Formula	Space group	Theory	Mass density [g/cm3]
Pd₈CuAg₅Hg₂	I4/mmm	ML-DFT (r2SCAN)	12.0